Machine-learning estimates, not calculations

Task: estimate the ML-estimated r²SCAN+rVV10 result for R-3m KNdTe2(10-14) on P-4m2 Si3Ge(112) [diamond structure (110)].
Answer: work of separation (WoS) 0.8 J/m2

Task: estimate the ML-estimated r²SCAN+rVV10 result for PrMg (100) [Pm3̄m] on V₆Si₅ (010) [Ibam].
Answer: work of separation (WoS) 3 J/m2